I4/mmm Sr2TiO4(001) on Imm2 SrSi6N8(010) / ML-r²SCAN+rVV10 / minimum interfacial distance 1.66 Å
rhombohedral Bi2Te3(0001) on a tetragonal Si3Ge(110) [diamond structure (100)] substrate / ML-r²SCAN+rVV10 / minimum interfacial distance 2.57 Å
cubic ZnS(111)A on a trigonal TiS2(0001) substrate / ML-r²SCAN+rVV10 / minimum interfacial distance 2.52 Å
tetragonal Zr2Ni(211) on a β-MoTe2(001) substrate / ML-r²SCAN+rVV10 / minimum interfacial distance 2.62 Å
Pm-3m TmTl(100) on Pna21 ZnSiN2(010) / ML-r²SCAN+rVV10 / minimum interfacial distance 2.17 Å
Cmcm TiSi2(021) on I4/mmm Ba2ZrO4(001) / ML-r²SCAN+rVV10 / minimum interfacial distance 1.71 Å
Pm-3m PrMg(110) on I-42m Cu2HgGeS4(110), fit 3 / ML-r²SCAN+rVV10 / minimum interfacial distance 2.51 Å
monoclinic CaGa4O7(20-1) on a fcc Cu(111) substrate, coincidence cell 3 / ML-r²SCAN+rVV10 / minimum interfacial distance 1.95 Å
orthorhombic ScAlN2(010) [wurtzite (10-10)] on a cubic HoTl(100) substrate / ML-r²SCAN+rVV10 / minimum interfacial distance 2.32 Å
SiO2(110) [I-42d] on a rhombohedral GaF3(11-20) substrate, coincidence cell 3 / ML-r²SCAN+rVV10 / minimum interfacial distance 1.62 Å
hexagonal WSe2(0001) on a rhombohedral InSe(0001) substrate / ML-r²SCAN+rVV10 / minimum interfacial distance 3.61 Å
orthorhombic ScSi(001) on a cubic CoGe2(110) substrate, coincidence cell 3 / ML-r²SCAN+rVV10 / minimum interfacial distance 2.28 Å
Pm-3m SrTl(110) on R32 Ni3S2(01-12) / ML-r²SCAN+rVV10 / minimum interfacial distance 2.65 Å
cubic Nb3Pt(110) on a palmierite-type Ba3V2O8(01-15) substrate / ML-r²SCAN+rVV10 / minimum interfacial distance 2.05 Å
half-Heusler YPtSb(110) on a tetragonal HgCdTe2(100) [zincblende (110)] substrate, coincidence cell 2 / ML-r²SCAN+rVV10 / minimum interfacial distance 2.73 Å
I41/a CaZnF4(101) on C2/m AlNbO4(110) / ML-r²SCAN+rVV10 / minimum interfacial distance 1.85 Å
tetragonal Zr3Te(110) on an enargite Cu3AsS4(010) substrate / ML-r²SCAN+rVV10 / minimum interfacial distance 2.46 Å
Fd-3m TiW(100) [bcc (100)] on P63/mmc MoS2(0001), fit 2 / ML-r²SCAN+rVV10 / minimum interfacial distance 2.39 Å
cubic TaN(100) on a tetragonal Ga2AsP(100) [zincblende (110)] substrate / ML-r²SCAN+rVV10 / minimum interfacial distance 2.53 Å
Fm-3m NaF(100) on Pnma GdScO3(001) / ML-r²SCAN+rVV10 / minimum interfacial distance 2.22 Å
Fm-3m NaBr(100) on Pm-3m HoHg(100) / ML-r²SCAN+rVV10 / minimum interfacial distance 3.01 Å
P63/mmc NbSe2(0001) on Fm-3m PbS(110), fit 2 / ML-r²SCAN+rVV10 / minimum interfacial distance 3.21 Å
tetragonal CrO2(100) on a monoclinic As2Te3(001) substrate / ML-r²SCAN+rVV10 / minimum interfacial distance 2.16 Å
orthorhombic PtSi(100) on a hexagonal ZrB2(10-11) substrate / ML-r²SCAN+rVV10 / minimum interfacial distance 1.97 Å
Fm-3m PbS(100) on R-3c Al2O3(0001) / ML-r²SCAN+rVV10 / minimum interfacial distance 2.37 Å
zinc-blende BeTe(110) on a fcc Pt(100) substrate / ML-r²SCAN+rVV10 / minimum interfacial distance 2.20 Å
tetragonal TiGa3(001) on a rhombohedral InSe(0001) substrate / ML-r²SCAN+rVV10 / minimum interfacial distance 2.63 Å
Pm-3m HfRu(111) on Im-3m W(110) / ML-r²SCAN+rVV10 / minimum interfacial distance 2.55 Å
face-centered cubic Ag(100) on a tetragonal TiH2(112) substrate, coincidence cell 2 / ML-r²SCAN+rVV10 / minimum interfacial distance 2.18 Å
P4/nmm BaHfN2(001) on I-42d CuGaSe2(110) / ML-r²SCAN+rVV10 / minimum interfacial distance 2.55 Å
cubic NbN(100) on a 413 MAX phase AlTi4N3(0001) substrate / ML-r²SCAN+rVV10 / minimum interfacial distance 2.12 Å
C2/m Sb2AsS2(20-1) on P21/c MoO2(10-1), fit 3 / ML-r²SCAN+rVV10 / minimum interfacial distance 2.65 Å